Estimates for ideal, clean interfaces

According to estimated r2SCAN+rVV10, P213 PdGa(110) on P-1 Mg2V2O7(010) (remark: this method failed a lab check: work of separation) has a W_sep of 0.64 J m-2.
At the estimated r2SCAN+rVV10 level, AgMg(110) in contact with ZnF₂(100) (rutile structure) (remark: this method has passed no lab check, and failed one on pairs that react) shows a W_sep of 1.13 J m-2.
At the estimated r2SCAN+rVV10 level, Fd-3m C(100) on Pa-3 RuTe2(100) shows a W_sep of 2.36 J m-2.
According to estimated r2SCAN+rVV10, Cd(0001) in contact with ScPO₄(100) (zircon structure) (remark: this method failed a lab check: a work of adhesion's change between two substrates) has a W_sep of 0.42 J m-2.
At the estimated r2SCAN+rVV10 level, the tetragonal Pt₃Ge(101)/cubic SrCl₂(111) interface (remark: this method failed a lab check: work of separation) shows a W_sep of 0.49 J m-2.
According to estimated r2SCAN+rVV10, the hexagonal AlB₂(10-11)/tetragonal AgLaOS(102) interface (remark: this method failed a lab check: work of separation) has a W_sep of 1.31 J m-2.
At the estimated r2SCAN+rVV10 level, C2/m Hf2Te(001) on I4/mcm Ba3SiO5(001) (remark: this method failed a lab check: work of separation) shows a W_sep of 1.27 J m-2.
According to estimated r2SCAN+rVV10, the body-centered cubic W(110)/cubic SiC₂N₄(110) interface (remark: this method failed a lab check: work of separation) has a W_sep of 1.13 J m-2.
At the estimated r2SCAN+rVV10 level, Ia-3 La2O3(110) on I-42d CuAlS2(101) shows a W_sep of 1.58 J m-2.
According to estimated r2SCAN+rVV10, the cubic SiGe(110)/orthorhombic ScAlN₂(110) [wurtzite (10-10)] interface has a W_sep of 1.73 J m-2.
According to estimated r2SCAN+rVV10, CuPd(110) in contact with NbO(110) (niobium monoxide structure) (remark: this method has passed no lab check, and failed one on pairs that react) has a W_sep of 3.09 J m-2.
At the estimated r2SCAN+rVV10 level, I4/mcm Co2B(101) on Ibam SiS2(010) (remark: this method failed a lab check: work of separation) shows a W_sep of 0.97 J m-2.
According to estimated r2SCAN+rVV10, the trigonal ThCu₂P₂(10-11)/orthorhombic MoO₃(100) interface has a W_sep of 1.25 J m-2.
According to estimated r2SCAN+rVV10, the B2 HoHg(111)/hexagonal PbI₂(0001) [4H polytype] interface (remark: this method failed a lab check: work of separation) has a W_sep of 1.39 J m-2.
At the estimated r2SCAN+rVV10 level, P-3m1 Co2AlSi2(01-11) on P63/mmc ScTe(10-11) shows a W_sep of 2.2 J m-2.
At the estimated r2SCAN+rVV10 level, P63/mmc Ho(10-11) on Pm-3m ScPt(110) shows a W_sep of 2.61 J m-2.
At the estimated r2SCAN+rVV10 level, the cubic MgPd(110)/orthorhombic Te₂SO₇(010) interface (remark: this method failed a lab check: work of separation) shows a W_sep of 0.56 J m-2.
At the estimated r2SCAN+rVV10 level, the orthorhombic AlInN₂(100) [wurtzite (11-20)]/defect chalcopyrite ZnAl₂Se₄(100) interface shows a W_sep of 0.94 J m-2.
According to estimated r2SCAN+rVV10, R-3c Ni3C(01-12) on Pm-3m Ti3InN(111) has a W_sep of 4.48 J m-2.
According to estimated r2SCAN+rVV10, P-4m2 Si3Ge(112) [diamond structure (110)] on Pnma CaTiO3(001) has a W_sep of 1.83 J m-2.
At the estimated r2SCAN+rVV10 level, the monoclinic Nb₂Se(100)/rhombohedral Pt₃Te₄(0001) interface shows a W_sep of 1.12 J m-2.
At the estimated r2SCAN+rVV10 level, the tetragonal FePt(100)/cubic CeO₂(110) interface (remark: this method failed a lab check: work of separation) shows a W_sep of 2.8 J m-2.
According to estimated r2SCAN+rVV10, the cubic ZrN(100)/Cu3Au-type NbIr₃(110) interface has a W_sep of 3.54 J m-2.
At the estimated r2SCAN+rVV10 level, the γ-KNO₃(11-20)/rhombohedral KLaTe₂(0001) interface shows a W_sep of 0.19 J m-2.